Estimates, from a fitted model

Columns: ML-estimated forbidden gap [eV]; ML-estimated bulk modulus B [gigapascals]; ML-estimated Debye temperature θ_D [kelvin]; ML-estimated volume per atom V₀ [Å³]
MnV2DyO8: 1.99, 102, 410, 13.11
AgZnAsS4: 2.11, 36.2, 240, 21.6
Pr2SO6: 5.95, 111, 390, 13.26
Cr6Ho2Ca3I2O14: 2.23, 114, 410, 13.58
In3AlYSb5: 0.43, 51, 220, 30.2
Nb2SbI3O2: 0.91, 36.2, 170, 26.2
Sr2CaB6O12: 6.82, 65, 470, 11.60
Cs5P4.9Sb0.1Se12: 2.13, 11.8, 120, 33.4
orthorhombic HgPrCsTe3 [Cmcm]: 1.69, 20.2, 130, 38.0
LiNiGaO3 [P-1]: 3.63, 151, 590, 9.26
Li2BaSiSe4: 3.21, 37.6, 230, 24.9
Zr0.3Hf0.7O2: 5.25, 187, 500, 11.57
monoclinic Nb1.9Ta0.1SnO6 [C2/c]: 2.45, 117, 390, 12.91
AlVTe1.9Ti0.1O8: 2.79, 50.1, 390, 13.01
ReSSe0.92Te0.08: 1.26, 92, 290, 19.03
RbSm2Cu0.8Ag0.2S4: 1.88, 54, 260, 24.5
Ca2.98Sr0.02N2: 1.66, 80, 460, 18.60
NdSmO3: 4.90, 143, 390, 15.19
Bi9Cu3Rb4Ge17: 0.43, 36.7, 180, 27.2
Nb3OS4Cl5: 1.77, 29.1, 220, 22.9
InSb2Te3.8BrS0.2: 0.85, 28.6, 160, 31.8
Cd0.7Zn0.3S: 2.68, 64, 250, 23.4
Sn3.4068Ge0.6012P2.92: 0.81, 51, 270, 23.2
AgCs3Sb2Cl10: 2.70, 20.3, 160, 31.8
Mn0.25TePb0.75: 0.50, 36.7, 160, 31.8
SnAgCs2Se4: 1.75, 15.9, 130, 34.9
Na3AlB8O15: 5.32, 44.7, 500, 10.96
CuPtC4N4: 3.37, 38.8, 200, 17.66
ZnLiAsO4: 4.89, 65, 380, 12.62
Te0.1S0.9: 2.27, 11.3, 180, 25.9
Ce0.93Gd0.07O2: 3.18, 203, 450, 13.33
AgBS2: 3.36, 79, 280, 16.60